Estimates, from a fitted model

# ML-estimated highest phonon frequency [cm⁻¹]; ML-estimated melting point [kelvins]; ML-estimated bulk modulus B [GPa]; ML-estimated θ_D [K]
Rb₃AsS₄ (space group No. 114), 430, 903, 17, 165
Ca₂Sb₂O₂Se₃, 560, 1203, 44, 223
Hf₂La₂O₅S₂, 630, 2354, 120, 365
KSe₄, 250, 591, 13, 151
NaAu₀.₉Cu₀.₁C₂, 2000, 992, 38, 239
Yb3B5O12, 1200, 1902, 170, 598
CoMnN0.02P0.98 (space group Pnma), 460, 1492, 150, 513
YNdFe₂O₆, 660, 1944, 170, 497